Approximate values from a learned model for possibly hypothetical materials (not calculations):

Calculations on Cu in dilute solid solution in cubic iridium in Fm-3m, No. 225 with ML-DFT-r2SCAN yield a solution enthalpy referenced to the pure solute element of 0.48 eV.